All results below come from a machine-learned surrogate that estimates what the named method would give; none is a calculation or measurement. Some random noise has been added.

For the separation energy per unit area (after relaxation, impurity kept on the side that minimizes the energy) of Al<sub>3</sub>Sc (111) deposited over carbon impurities at 8.4e14 cm⁻² on SiC (11-20) (4H structure) (remark: this method failed its lab check), surrogate r²SCAN+rVV10 yields 3.0 J m-2.
For reference, the surrogate r2SCAN relaxed work of adhesion for Al<sub>3</sub>Sc (111) in contact with TiSi<sub>2</sub> (111) (C49 structure) across an interface containing sulfur at a dose of 5.8e14 cm^-2 (remark: not checked against measurements) is 0.80 J m-2.
We report the surrogate r²SCAN+rVV10 relaxed separation work for an interface holding 1.0e15 boron atoms per square centimetre between TiN (001) and MoB (112) (α-MoB structure) (remark: this method has passed no lab check, and failed one on pairs that react) as 2.8 J m-2.
Within the surrogate r2SCAN approximation, the relaxed adhesion energy (work per area to split the interface, minimized over which surface keeps the impurity) for Nb (110) bonded to TiN (001) (rock salt structure) with 7.8e14 atoms/cm² of nitrogen in between (remark: not checked against measurements) takes the value about 1.45 J m-2.
Result for the Rh (111)/TiSi (110) (FeB structure) stack with 8.1e14 atoms/cm² of fluorine between the layers (remark: not checked against measurements), surrogate r2SCAN level, work of separation (relaxed, with the impurity staying on whichever surface gives the lower energy): 2.4 J m-2.
For a system consisting of the Na (110)/ZrO<sub>2</sub> (210) (polar orthorhombic hafnia structure) junction incorporating a sheet density of 6.9e14 fluorine atoms per cm² (remark: this method failed a lab check: a work of adhesion's change between two substrates), the surrogate r²SCAN+rVV10 relaxed interfacial work of separation is about 1.52 J m-2.
Applied to Nb (110) bonded to S-terminated Ti<sub>2</sub>SC (0001) (211 MAX structure) with 4.5 atoms of boron per square nanometre in between (remark: this method has passed no lab check, and failed one on pairs that react), surrogate r²SCAN+rVV10 gives the relaxed work of separation (cost per unit area of detaching the film, with the impurity on the more favourable face) as about 2.5 J m-2.
Our surrogate r2SCAN estimate of the relaxed work of separation (impurity left on the energetically preferred surface) for V (110) in contact with LaInO<sub>3</sub> (100) (orthorhombic perovskite structure) across an interface containing boron at 8.5 atoms per nm² (remark: not checked against measurements) is 2.05 J m-2.
If you need the work of separation (relaxed separated slabs minus the joined interface, per unit area, with the impurity on its preferred side) for the V (110)/Zr-terminated Zr<sub>2</sub>SnC (0001) (211 MAX structure) stack with a sheet density of 2.0e14 hydrogen atoms per cm² between the layers (remark: not checked against measurements), surrogate r2SCAN gives about 3.62 J m-2.
